According to ML-r²SCAN with HSE06 band edges, Na on a diamond(001) substrate (remark: this method failed a lab check) has a p-type SBH of 1.01 eV.
According to ML-hybrid DFT (HSE06), Sc$_{2}$In$_{2}$GaCo$_{2}$B$_{4}$O$_{16}$ (space group P2$_{1}$2$_{1}$2$_{1}$) has a high-frequency polarizability α$_{∞}$ of 29.6 Å³ per formula unit.
According to ML-r²SCAN+rVV10, IrSiSe$_{3}$ (space group R$\bar{3}$) (calculated at 300 K) has a percent of heat-carrying phonon scattering due to four-phonon processes of 3.60.
At the ML-DFT (r2SCAN) level, VWCoIr (space group Pmmm) shows an energy of the lowest non-ferromagnetic order relative to the ferromagnetic state of -7 meV per magnetic atom.
According to ML-DFT (r2SCAN), PtZn8 (space group I4/mmm) has a DFT+SOC formation energy of -0.15 eV per atom.
At the ML-DFT (r2SCAN) level, Mg$_{6}$ZrMn$_{2}$Mo$_{3}$N$_{12}$ (space group C2/m) shows an absorptive part of the interband relative permittivity at 1 eV of 5.57.
According to ML-r²SCAN+U, Mn4NiMoO8 (space group C2/m) has an estimated slope of E$_{g}$ versus the natural logarithm of volume of 2.43 eV.
According to ML-r²SCAN+rVV10, Zr2Ti9WSe16S6O2 (space group P-6m2) has a reflectivity (550 nm) of 35.9 %.
At the ML-r²SCAN+rVV10 and r²SCAN level, Na$_{3}$LiS$_{4}$ (space group P$\bar{6}$m2) shows a largest shear component of the piezoelectric strain tensor of 5.0 pC/N.
According to ML-DFT (r2SCAN), Ta5Nb4P2 (space group C2/m) has an absorptance averaged over the solar spectrum in the opaque limit of 39.4 %.
According to ML-DFT (r2SCAN), ZnGd$_{2}$O$_{4}$ (space group I4$_{1}$/a) has a highest polar longitudinal optical phonon frequency of 625 1/cm.
At the ML-DFT (r2SCAN) level, SrPt$_{2}$TiZn (space group I$\bar{4}$m2) shows a P-wave velocity V$_{P}$ of 3.86 km s⁻¹.